Surrogate-model predictions

Q: What does ML-estimated r2SCAN+rVV10 give for trigonal Ge2Sb2Te5 (0001) with a ζ-Fe2N-type W2C (101) overlayer (remark: this method failed a lab check: work of separation)?
A: The work of separation is 2.27 J/m².